Within ML-DFT (r2SCAN), Mo$_2$OSn (space group No. 9) is found to have an elastic constant C$_{44}$ of 54 GPa. Within ML-r²SCAN+U and HSE06, Ca3MnTi2O9 (space group P-3m1) is found to have an ε$_0$ − ε$_∞$ of 75. Within ML-hybrid DFT (HSE06), FeNi$_6$O$_{12}$Sn$_3$ (space group No. 167) is found to have a n$_{max}$ − n$_{min}$ of 0.04. Within ML-DFT (r2SCAN), In$_2$SrZr (space group No. 123) (remark: probably metallic, and in good metals electrons carry most of the heat) is found to have an amorphous limit of the lattice thermal conductivity of 0.49 W/m·K.